Q: What does ML-r2SCAN give for Mg$_2$ZnAl$_2$ (Immm)?
A: The best-axis ρλ is 8.5 ×10⁻¹⁶ Ω m².